Properties predicted by machine learning for possibly hypothetical materials (not simulated directly).

Formula, Symmetry, Theory, Predicted energy band gap [eV]
Ca3Y3AlSe4S4, Pmm2, ML-r²SCAN, 0.57